Rough figures, taken from calculations and perturbed at random

crystal, system, method, complex binding energy (isolated defects minus complex) for N_O^+ + H_i^+ ⇌ (N_O–H_i)^2+ [eV]
monoclinic gallium(III) oxide, H–N complex (H_i–N_O), approximate DFT-HSE06, -0.17